According to ML-DFT (r2SCAN), a neutral O monovacancy in η-Ti3Cu3O (O-rich limit) has a formation energy of 6.0 eV.
At the ML-DFT (r2SCAN) level, a neutral O monovacancy in orthorhombic Gd3Mg2Si3O11N (F222, #22) (O-rich limit) shows a formation energy of 6.2 eV.
At the ML-DFT (r2SCAN) level, a neutral Ba vacancy in BaCrN3 (Cmcm) (Ba-rich) shows a formation energy of 4.0 eV.
At the ML-DFT (r2SCAN) level, a neutral In monovacancy in triclinic In2Ti6Mg7 (P1, #1) (In-rich limit) shows a formation energy of 2.0 eV.
According to ML-DFT (r2SCAN), a neutral N monovacancy in hexagonal ZnY4N2Po (P-6m2, #187) (N-rich limit) has a formation energy of 4.2 eV.
According to ML-DFT (r2SCAN), a neutral Ca monovacancy in monoclinic Ca2Ag2Al (C2/m, #12) (Ca-rich limit) has a formation energy of 1.9 eV.
At the ML-DFT (r2SCAN) level, a neutral N vacancy in Mo4HfN5 (C2/m) (N-rich) shows a formation energy of 1.3 eV.
At the ML-DFT (r2SCAN) level, a neutral Pd monovacancy in orthorhombic La3Pd2Zn2Ga4 (Immm, #71) (Pd-rich limit) shows a formation energy of 1.9 eV.
At the ML-DFT (r2SCAN) level, a neutral N monovacancy in tetragonal HfTi5N4 (I4/mcm, #140) (N-rich limit) shows a formation energy of 3.8 eV.
According to ML-r2SCAN+rVV10, a neutral Te monovacancy in trigonal NaSiTe3 (P-31m, #162) (Te-rich limit) has a formation energy of 0.8 eV.
At the ML-DFT (r2SCAN) level, a neutral N monovacancy in triclinic CaMoN3 (P1, #1) (N-rich limit) shows a formation energy of 0.2 eV.
At the ML-r2SCAN+U level, a neutral O vacancy in GdAg2FeO4 (P-3m1) (O-rich) shows a formation energy of 3.5 eV.
At the ML-DFT (r2SCAN) level, a neutral Al monovacancy in tetragonal AlZn5 (I4/mcm, #140) (Al-rich limit) shows a formation energy of 0.3 eV.
At the ML-DFT (r2SCAN) level, a neutral O monovacancy in monoclinic LiUNbO6 (P21/c, #14) (O-rich limit) shows a formation energy of 3.6 eV.
At the ML-DFT (r2SCAN) level, a neutral Co monovacancy in triclinic TaMnCoPd7Rh2 (P1, #1) (Co-rich limit) shows a formation energy of 1.2 eV.
According to ML-DFT (r2SCAN), a neutral Co vacancy in Co3Mn4Ge2 (R3m) (Co-rich) has a formation energy of 0.4 eV.
At the ML-DFT (r2SCAN) level, a neutral Li monovacancy in rhombohedral RbLi6SbO6 (R-3m, #166) (Li-rich limit) shows a formation energy of 4.5 eV.
According to ML-r2SCAN+rVV10, a neutral As monovacancy in hexagonal AsSr3 (P-6m2, #187) (As-rich limit) has a formation energy of 3.7 eV.
At the ML-DFT (r2SCAN) level, a neutral Si monovacancy in monoclinic Rb2ScSi4O10F (P21/m, #11) (Si-rich limit) shows a formation energy of 13.6 eV.
At the ML-DFT (r2SCAN) level, a neutral Y monovacancy in tetragonal yttrium(III) oxide (P-421c, #114) (Y-rich limit) shows a formation energy of 12.7 eV.
According to ML-DFT (r2SCAN), a neutral Zr vacancy in BaZrN2 (P4/nmm) (Zr-rich) has a formation energy of 9.0 eV.
According to ML-r2SCAN+rVV10, a neutral Li monovacancy in monoclinic Li2In2SeS3 (C2, #5) (Li-rich limit) has a formation energy of 3.9 eV.
According to ML-DFT (r2SCAN), a neutral Se monovacancy in monoclinic RbCeSnSe4 (C2/c, #15) (Se-rich limit) has a formation energy of 1.5 eV.
According to ML-DFT (r2SCAN), a neutral Ca monovacancy in orthorhombic Ca3Pd3Sn (Cmcm, #63) (Ca-rich limit) has a formation energy of 2.3 eV.